Surrogate-model predictions for materials that may not exist:

When amorphous SiO2/HfO2 with an oxide layer of Tl, at 10.9×10¹⁴ cations/cm² is calculated with ML-r²SCAN (remark: a learned potential made the glass; this method failed a lab check; the HfO2 is largely crystalline), the threshold voltage shift is -1.157 V.
When the a-SiO$_{2}$/a-HfO$_{2}$ heterostructure with a ternary oxide interlayer of 75 cation% Gd and 25 cation% Tc is calculated with ML-r²SCAN (remark: a learned potential made the glass; this method failed a lab check; the HfO2 is largely crystalline), the threshold voltage shift is -0.374 V.
When amorphous SiO2/HfO2 with an oxide layer of 75% Y and 25% Pb is calculated with ML-r²SCAN (remark: a learned potential made the glass; this method failed a lab check; the HfO2 is largely crystalline), the threshold voltage shift is -0.564 V.
We ran ML-r²SCAN on the a-SiO$_{2}$/a-HfO$_{2}$ heterostructure with a ternary oxide interlayer of 75 cation% Ta and 25 cation% Li (remark: a learned potential made the glass; this method failed a lab check; the HfO2 is largely crystalline) and found that its threshold voltage shift is -0.488 V.
When the a-SiO$_{2}$/a-HfO$_{2}$ heterostructure with a ternary oxide interlayer of 75 cation% Ag and 25 cation% Zr is calculated with ML-r²SCAN (remark: a learned potential made the glass; this method failed a lab check; the HfO2 is largely crystalline), the threshold voltage shift is -0.843 V.
When the a-SiO$_{2}$/a-HfO$_{2}$ heterostructure with a ternary oxide interlayer of 75 cation% Nd and 25 cation% Y is calculated with ML-r²SCAN (remark: a learned potential made the glass; this method failed a lab check; the HfO2 is largely crystalline), the threshold voltage shift is -0.545 V.
We ran ML-r²SCAN on amorphous SiO2/HfO2 with an oxide layer of 75% Yb and 25% Sc (remark: a learned potential made the glass; this method failed a lab check; the HfO2 is largely crystalline) and found that its threshold voltage shift is -0.225 V.
We ran ML-r²SCAN on the a-SiO$_{2}$/a-HfO$_{2}$ heterostructure with a ternary oxide interlayer of 75 cation% La and 25 cation% Rb (remark: a learned potential made the glass; this method failed a lab check; the HfO2 is largely crystalline) and found that its threshold voltage shift is -1.021 V.
When the a-SiO$_{2}$/a-HfO$_{2}$ heterostructure with a ternary oxide interlayer of 75 cation% Y and 25 cation% Nd is calculated with ML-r²SCAN (remark: a learned potential made the glass; this method failed a lab check; the HfO2 is largely crystalline), the threshold voltage shift is -0.447 V.
We ran ML-r²SCAN on the a-SiO$_{2}$/a-HfO$_{2}$ heterostructure with a ternary oxide interlayer of 50 cation% Zr and 50 cation% Th (remark: a learned potential made the glass; this method failed a lab check; the HfO2 is largely crystalline) and found that its threshold voltage shift is -0.258 V.
When the a-SiO$_{2}$/a-HfO$_{2}$ heterostructure with a ternary oxide interlayer of 75 cation% Zr and 25 cation% W is calculated with ML-r²SCAN (remark: a learned potential made the glass; this method failed a lab check; the HfO2 is largely crystalline), the threshold voltage shift is -0.124 V.
We ran ML-r²SCAN on the a-SiO$_{2}$/a-HfO$_{2}$ heterostructure with a ternary oxide interlayer of 50 cation% Lu and 50 cation% Mo (remark: a learned potential made the glass; this method failed a lab check; the HfO2 is largely crystalline) and found that its threshold voltage shift is -0.119 V.
When a-SiO$_{2}$/(Ta,Sc)O$_{x}$/a-HfO$_{2}$ (interlayer with Ta:Sc = 50:50 and 10.9×10¹⁴ cations cm⁻²) is calculated with ML-r²SCAN (remark: a learned potential made the glass; this method failed a lab check; the HfO2 is largely crystalline), the threshold voltage shift is -0.095 V.
When amorphous SiO2/HfO2 with an oxide layer of 50% Ca and 50% Ti is calculated with ML-r²SCAN (remark: a learned potential made the glass; this method failed a lab check; the HfO2 is largely crystalline), the threshold voltage shift is -0.442 V.
When the a-SiO$_{2}$/a-HfO$_{2}$ heterostructure with a ternary oxide interlayer of 75 cation% U and 25 cation% Ti is calculated with ML-r²SCAN (remark: a learned potential made the glass; this method failed a lab check; the HfO2 is largely crystalline), the threshold voltage shift is -0.231 V.
We ran ML-r²SCAN on the a-SiO$_{2}$/a-HfO$_{2}$ heterostructure with a ternary oxide interlayer of 50 cation% U and 50 cation% Ta (remark: a learned potential made the glass; this method failed a lab check; the HfO2 is largely crystalline) and found that its threshold voltage shift is -0.269 V.
When amorphous SiO2/HfO2 with an oxide layer of 75% Tb and 25% B is calculated with ML-r²SCAN (remark: a learned potential made the glass; this method failed a lab check; the HfO2 is largely crystalline), the threshold voltage shift is -0.330 V.
We ran ML-r²SCAN on the a-SiO$_{2}$/a-HfO$_{2}$ heterostructure with a ternary oxide interlayer of 75 cation% Lu and 25 cation% Mg (remark: a learned potential made the glass; this method failed a lab check; the HfO2 is largely crystalline) and found that its threshold voltage shift is -0.264 V.
When the a-SiO$_{2}$/a-HfO$_{2}$ heterostructure with a ternary oxide interlayer of 75 cation% B and 25 cation% Mo is calculated with ML-r²SCAN (remark: a learned potential made the glass; this method failed a lab check; the HfO2 is largely crystalline), the threshold voltage shift is -0.197 V.
When the a-SiO$_{2}$/a-HfO$_{2}$ heterostructure with a ternary oxide interlayer of 75 cation% P and 25 cation% Sc is calculated with ML-r²SCAN (remark: a learned potential made the glass; this method failed a lab check; the HfO2 is largely crystalline), the threshold voltage shift is -0.395 V.
When the a-SiO$_{2}$/a-HfO$_{2}$ heterostructure with a ternary oxide interlayer of 75 cation% B and 25 cation% Sc is calculated with ML-r²SCAN (remark: a learned potential made the glass; this method failed a lab check; the HfO2 is largely crystalline), the threshold voltage shift is -0.187 V.
When the a-SiO$_{2}$/a-HfO$_{2}$ heterostructure with a ternary oxide interlayer of 75 cation% Mg and 25 cation% Nd is calculated with ML-r²SCAN (remark: a learned potential made the glass; this method failed a lab check; the HfO2 is largely crystalline), the threshold voltage shift is -0.422 V.
When the a-SiO$_{2}$/a-HfO$_{2}$ heterostructure with a ternary oxide interlayer of 50 cation% Be and 50 cation% In is calculated with ML-r²SCAN (remark: a learned potential made the glass; this method failed a lab check; the HfO2 is largely crystalline), the threshold voltage shift is -0.038 V.